{"formula": "BaLa2ZnTeS4", "sg": "No. 140", "xc": "ML-r2SCAN meta-GGA", "hole effective mass [m_e]": 0.68}
{"formula": "ZrAlCoSb2", "sg": "No. 216", "xc": "ML-r2SCAN+rVV10", "hole effective mass [m_e]": 0.80}
{"formula": "Ca7MgAg16Se14S2", "sg": "No. 12", "xc": "ML-r2SCAN meta-GGA", "hole effective mass [m_e]": 0.79}
{"formula": "Na2Pb2(CO3)3", "sg": "No. 38", "xc": "ML-r2SCAN meta-GGA", "hole effective mass [m_e]": 1.97}